| Crystal | Symmetry | System | Method | Remark | Result |
|---|---|---|---|---|---|
| FeGa2Ir | P4/mmm | (001)-oriented surface | ML-DFT-r2SCAN | - | electron work function 4.20 eV |
| face-centered tetragonal In | - | isolated Au solute atom | ML-DFT-r2SCAN | - | enthalpy of solution from the pure element 0.04 eV |
| In2P4SnZn | I-42m | (001)-oriented surface | ML-DFT-r2SCAN | - | adsorption energy of NH3 calculated with the r²SCAN functional -0.84 eV |
| CrDyO6Te | P-31c | - | ML-DFT-r2SCAN | - | formation enthalpy -2.37 eV atom⁻¹ |
| amorphous Ag71B29 oxide | - | - | ML-r2SCAN+rVV10 | a learned potential made the glass | ρ 6.15 g/cm³ |
| W (110)/andalusite-structured Al2SiO5 (001) | - | - | ML-r2SCAN+rVV10 with HSE06 band edges | - | n-type Schottky barrier 3.39 eV |
| CoRe4SiW | R3 | - | ML-DFT-r2SCAN | - | average linear thermal expansion coefficient at 300 K 5.4 ppm/°C |
| MgZn2Te3 | Imm2 | - | ML-r2SCAN+rVV10 | - | average LTC at 300 K excluding isotope scattering, from r2SCAN Boltzmann transport calculations 13.3 W m⁻¹ K⁻¹ |
| B6ClF2Mg2NO12 | P3 | - | ML-r2SCAN+U+rVV10 | - | bulk modulus 57 GPa |
| CrMnO6W | P-1 | neutral O monovacancy (V_{O}), O-rich | ML-r2SCAN+U | - | formation energy E_f 3.68 eV |
| AlAs0.25P0.75/In0.3125Al0.5Ga0.1875As0.25P0.75 on AlP(001) | - | - | ML-HSE06 with spin–orbit coupling | this method failed a lab check | band offset CBM(In0.3125Al0.5Ga0.1875As0.25P0.75) − CBM(AlAs0.25P0.75) 0.20 eV |
| BaSnV2O8 | C2/c | - | ML-DFT-r2SCAN | without LO-TO splitting | top zone-centre optical mode 971 cm^-1 |
| a-Y2O3-SiO2-Al2O3-SrO (27 mol% SrO, 20.9 mol% Y2O3 and 14.2 mol% Al2O3, balance SiO2) | - | - | ML-DFT-r2SCAN | a learned potential made the glass | ΔE_f -3.35 eV atom⁻¹ |
| Br3CaClRb2 | Immm | - | ML-r2SCAN+rVV10 | - | m_h 3.3 m0 |
| BiCs2F6Na | Fm-3m | - | ML-DFT-r2SCAN | - | predicted E_gap 5.58 eV |
| MgO5Te2 | Pbcn | Al-on-Mg substitution (Al_{Mg}) | ML-DD-RSH-CAM | further charges may be stable | (+/0) donor level above the valence band 3.27 eV |
| Sc4InSiSn2Au | Pm | - | ML-DFT-r2SCAN | - | plasma frequency 2.55 eV |
| Cr3FeIr2RhRu5 | R3 | - | ML-DFT-r2SCAN | - | shear modulus μ 147 GPa |
| Pt7Al2Se2 | Imm2 | (010) surface | ML-DFT-r2SCAN | - | electron work function 5.13 eV |
| Al2Ca3Ni6 | Im-3m | neutral Ni monovacancy (V_{Ni}), Ni-rich | ML-DFT-r2SCAN | - | formation energy E_f 1.24 eV |
| O8Pb3Sr2 | C2/m | (100)-oriented surface | ML-DFT-r2SCAN | - | IP 3.99 eV |
| MgN3 | Cmcm | - | ML-r2SCAN+rVV10 | - | shear modulus μ 39.4 GPa |
| Mn5Ni4Ge | P4/mmm | - | ML-DFT-r2SCAN | - | plasma frequency 3.91 eV |
| Al5Mo3P8Si | P-6m2 | one silicon and one aluminum atom with their lattice sites swapped, charge: 0 | ML-DFT-r2SCAN | - | antisite pair formation energy (nearby sites) 0.09 eV |